Crystal; Space group; Case; Theory; Remark; Result
Li2 O7 Os2 Sr1; P-1; -; ML-r2SCAN; without LO-TO splitting; ω_max(Γ) 796 cm⁻¹
stack of two PtAl2 monolayers; -; -; ML-r2SCAN+rVV10; this method failed a lab check; reversible work of separation per unit interface area 0.412 J m⁻²
P6/mmm LaZn5(0001) on I-42d AgInSe2(101); -; -; ML-r2SCAN+rVV10 with HSE06 band edges; this method failed a lab check; E_c − E_F at the interface -0.19 eV
ML ZrSe2 in contact with Td-WTe2; -; -; ML-r2SCAN+rVV10; -; ideal work of separation (unrelaxed) 0.27 J m⁻²
MgBr2(0001) [P-3m1] on a TaON(100) [P21/c] substrate; -; -; ML-r2SCAN+rVV10 with HSE06 band edges; -; ΔE_v (film relative to the substrate) -0.24 eV
Cu3 Pd3 Te4; P-3m1; neutral Cu vacancy defect, Cu-rich regime; ML-r2SCAN; -; E_f 0.13 eV
Au3 In5 Mo3 S13 Se1; P-1; temperature: 300; ML-r2SCAN+rVV10; -; average lattice thermal conductivity κ_L at 300 K without isotope scattering (Boltzmann transport equation, r2SCAN) 1.17 W/(m K)
In0.5Ga0.5P/Al0.25Ga0.75As on AlAs0.875Sb0.125(001); -; -; ML-HSE06 + spin-orbit coupling; this method failed a lab check; ΔE_v (first layer relative to the second layer) -0.32 eV
glassy In26.4Ge7.9Zn5.1O60.6; -; -; ML-r2SCAN+rVV10; a learned potential made the glass; mass density (ρ) 6.29 g cm⁻³
Bi5Sc3O12; I-43m; -; ML-r2SCAN; -; effective mass of holes 5.8 m₀
Au4 Zr1; I4/m; -; ML-HSE06; -; predicted band gap 0.00 eV
BaMnSe2; Pmc21; Sr on Mn's site; ML-r2SCAN+rVV10 with HSE06 band edges; further charges may be stable; (0/+1) thermodynamic transition level above the valence band edge 0.38 eV
Mn1 O6 V2; P-1; (010) surface, from the bulk band edges; ML-HSE06; -; VBM depth below vacuum 6.91 eV
Hf1 Mo6 Ni5; Immm; -; ML-r2SCAN; -; plasma frequency 4.21 eV
Hf1 Mn2 Pd8; C2/m; -; ML-r2SCAN; -; plasma frequency 2.74 eV
P1 Y1; Fm-3m; (100) surface; ML-r2SCAN+rVV10; -; workfunction 4.09 eV
B2 O9 S2; C2; -; ML-r2SCAN; -; r2SCAN high-frequency relative permittivity 2.54
In0.25Al0.25Ga0.5As/GaP0.25As0.75 heterojunction on a (001) InP substrate; -; -; ML-HSE06 + spin-orbit coupling; this method failed a lab check; ΔE_c (second layer relative to the first layer) 0.00 eV
glassy In24.1Hf9.1Zn6.3O60.6; -; -; ML-r2SCAN; a learned potential made the glass; static dielectric constant 17.0
Rh2 Zr1; P63/mmc; -; ML-r2SCAN; -; plasma frequency 2.89 eV
glassy Mg25.2Ba24.2Al3.2O34.2N13.3; -; -; ML-r2SCAN+rVV10; a learned potential made the glass; mass density (ρ) 4.54 g cm⁻³
Al1 As1 Ga2 Te3; P1; temperature: 300; ML-r2SCAN; -; average lattice thermal conductivity κ_L at 300 K without isotope scattering (Boltzmann transport equation, r2SCAN) 7.3 W/(m K)
CaSO3; P21/m; (001) surface; ML-r2SCAN; -; VBM depth below vacuum 6.31 eV
Ba1 Cd1 Te2; P3m1; Te on the Cd site; ML-HSE06; further charges may be stable; (0/+1) thermodynamic transition level above the valence band edge 0.45 eV